Estimated by a model fitted to DFT

At the estimated r2SCAN+rVV10 level, rhombohedral Bi (01-12)/monoclinic GdNbO4 (010) (remark: this method failed a lab check: work of separation) shows a work of separation of 0.3 J/m².

At the estimated r2SCAN+rVV10 level, CoAl (110) in contact with W2C (111) (ζ-Fe2N structure) (remark: this method has passed no lab check, and failed one on pairs that react) shows a work of separation of 3.5 J/m².

At the estimated r2SCAN+rVV10 level, orthorhombic Ir3Si4 (100)/tetragonal SnO2 (101) (remark: this method failed a lab check: work of separation) shows a work of separation of 3.1 J/m².

According to estimated r2SCAN+rVV10, tetragonal TaAs (101)/orthorhombic Na2PtO2 (001) (remark: this method failed a lab check: work of separation) has a work of separation of 0.7 J/m².